Estimates only: a machine-learned model predicted what each named method would give, and no value below is a calculation or measurement. Some random noise has been added.

Using surrogate HSE06, we find that the complex binding energy for neutral pair from neutral constituents (energy cost of separating the pair) for Bi on O's site next to interstitial Ag in theta-Al2O3 (C2/m) is 2.52 eV.
Modelling Cd on Si's site next to Se on O's site in ZrSiO4 (I41/amd) with surrogate HSE06, one finds that the E_bind (positive if bound) for neutral defects is about 3.27 eV.
Note on the vanadium interstitial attached to a vacancy whose nearest neighbours include one N in diamond-cubic Ge (Fd-3m): neutral-interstitial binding energy with surrogate HSE06 is 4.47 eV.
For reference, the surrogate r²SCAN segregation energy (best interface site versus semiconductor bulk, negative values favour pile-up) for one hafnium atom in an interstitial position at the junction of NbGe2 and SiGe(110) (remark: an idealized interface) is about -3.48 eV.
Method: surrogate r²SCAN; property: interface segregation energy (referenced to the dopant inside the semiconductor, negative if the best interface site attracts it); structure: interstitial hydrogen at the buried interface of Na-covered Si(110) (remark: an idealized interface); value: -1.68 eV.
The value we adopt for the surrogate HSE06 complex binding energy (positive means attraction) for neutral defects of a defect pair of cobalt incorporated on the silicon sublattice and tungsten incorporated on the germanium sublattice in zincblende Si$_{0.5}$Ge$_{0.5}$ (an ordered alloy) is 1.2 eV.
Going by surrogate HSE06, the binding energy of the complex (neutral pair from neutral constituents, positive means attraction) for the $\mathrm{Si_{Zn}}$-$\mathrm{Na_{i}}$ associate in zinc-blende ZnTe should be about 0.3 eV.
Our surrogate r²SCAN estimate of the impurity-modified work of separation for the Fe(110)/Pd-terminated PdCoO2(0001) boundary decorated with manganese at 13.1 atoms per nm² (remark: not checked against measurements) is 4.7 J/m2.
For a system consisting of a H(As)-Sn(Ga) pair in CuAu-type InGaAs2 (ordered alloy), the surrogate HSE06 pairing energy (isolated defects minus complex) for neutral defects is 1.1 eV.
Applied to the Cu(001)/MgB2(10-11) stack with a sheet density of 7.4e14 chlorine atoms per cm² between the layers (remark: not checked against measurements), surrogate r²SCAN gives the film-substrate work of separation (including relaxation, with the impurity remaining on the surface where it is more stable) as 0.2 J/m2.
The neutral-state binding energy for single-layer MoTe2 containing the vanadium-on-Te substitution and a vacancy left by a missing Mo atom as nearest neighbours, according to surrogate HSE06, is 2.7 eV.
Modelling P on O's site next to interstitial Co in rutile TiO2 (P42/mnm) with surrogate HSE06, one finds that the binding energy (positive if they attract) (between neutral defects) is about 1.6 eV.
The entry for the WGe2/Si(110) interface with sulfur on a host lattice site (remark: an idealized interface) records the surrogate r²SCAN dopant segregation energy (best interface site relative to the semiconductor interior, negative if the interface is preferred) as -1.7 eV.
